| Crystal | Symmetry | Theory | Interband ε2 (1.5 eV) |
|---|---|---|---|
| orthorhombic ScCuB4 | Pbam | ML-r2SCAN meta-GGA | 14.4 |